Neural-network predictions for materials that may not exist (not calculations)

We ran ML-r2SCAN on Na5CoSb2 (space group Pmna) and found that its density is 3.3 g/cm³.
We ran ML-r2SCAN on ScRh2Al (space group P-31m, trigonal) and found that its density is 7.7 g/cm³.
When CrAg7Zn4 (space group P-1, triclinic) is calculated with ML-r2SCAN, the density is 9 g/cm³.
When MgCuRhW2O10 (space group C2, monoclinic) is calculated with ML-r²SCAN+U, the density is 7.3 g/cm³.